Neither calculated nor measured, every value below is a machine-learned model's estimate of what the named method would find. Some random noise has been added.

According to estimated HSE06, the capture energy (drop in energy on adding one neutral interstitial to the neutral cluster) for Co at an interstitial site attached to the vacancy-dopant cluster CV in Ge equals 4.0 eV.
For a single Ru interstitial in the interfacial region of Ru2Si/SiGe(001) (remark: an idealized interface), we find the estimated r2SCAN segregation energy (negative when the best interface site is more stable than a site inside the semiconductor) to be -2.36 eV.
The predicted E$_{b}$ (positive = bound) for neutral defects for a defect pair of substitutional Nb and an Ag interstitial defect in diamond-cubic germanium (Fd$\bar{3}$m), using estimated HSE06, is 2.4 eV.
In the estimated HSE06 description of a pair made of an aluminum interstitial and yttrium on a lattice site (Al$_{\mathrm{i}}$–Y$_{\mathrm{Si}}$) in Si-I, the pairing energy (neutral defects, positive means attraction) is about 2.5 eV.
Going by estimated r2SCAN, the segregation energy (energy change on moving the dopant from inside the semiconductor to its most stable interface site) for substitutional C at the Ge(001) face beneath a layer of Re (remark: an idealized interface) should be -1.9 eV.
This section concerns Cr replacing Ge paired with interstitial Fe (Cr_Ge–Fe_i) in zinc-blende Si0.5Ge0.5 (ordered arrangement of the alloy atoms), whose Eb (neutral defects, energy cost of separating the pair) in estimated HSE06 is 2.0 eV.
The estimated HSE06 functional places the binding energy (positive if they attract) (between neutral defects) for a pair made of substitutional Te on the As site and substitutional Sb on the As site (Te<sub>As</sub>–Sb<sub>As</sub>) in aluminum arsenide at 0.7 eV.
The segregation energy per dopant atom that estimated r2SCAN assigns to an extra Cu atom between lattice sites at the interface of Si(111) with an overlayer of Pt2Si (ThH2 type) (remark: an idealized interface) is -1.9 eV.
Note on the V_Ce–P_Ce pair in fluorite CeO2: binding energy Eb (energy released on pairing) for neutral pair from neutral constituents with estimated HSE06 is 3.0 eV.
Result for the complex formed by zinc-site gold and zinc-site beryllium in zinc-blende ZnTe, estimated HSE06 level, binding energy (positive if they attract) (between neutral defects): 0.84 eV.
If estimated r2SCAN is used for the Zn-on-Si substitution at the plane of contact between NbSn2 (relaxed from COD 1528219) and SiGe(110) (remark: an idealized interface), the resulting bulk-to-interface segregation energy is -1.2 eV.
The estimated r2SCAN number for the interfacial dopant segregation energy of a single Ge atom replacing Si located at the Si(111)/V3Ge (relaxed from COD 1538974) boundary (remark: an idealized interface) is about -0.46 eV.
If you need the relaxed work of adhesion for the Ni(001)/rock salt-structured VC(001) interface after the addition of 1/2 ML of F (remark: not checked against measurements), estimated r2SCAN gives 0.9 J/m².
Turning to the Se_Si substitutional defect sitting between the TiPt8 (relaxed from COD 1522696) film and the Si(110) surface (remark: an idealized interface), the estimated r2SCAN interface segregation energy (referenced to the dopant inside the semiconductor, negative if the best interface site attracts it) amounts to about -2.04 eV.
With exchange and correlation described by estimated r2SCAN, the bulk-to-interface transfer energy (dopant energy at the best interface site minus that in the semiconductor) for a single Sb atom replacing Ge in the interfacial region of CaGe/Ge(110) (remark: an idealized interface) is -1.01 eV.
The predicted interface segregation energy for substitutional As on the Si site at the plane of contact between WGe2 (MoSi2 type) and Si(110) (remark: an idealized interface), using estimated r2SCAN, is -0.63 eV.
For the binding energy (positive if they attract) (between neutral defects) for Li on W's site next to interstitial Cl in 2H-WS2 (P63/mmc), the estimated HSE06 value is 1.43 eV.
If estimated HSE06 is used for the palladium–carbon complex (Pd_Mg–Cᵢ) in magnesia (MgO), the resulting E_bind (neutral defects, positive if bound) is 5.8 eV.
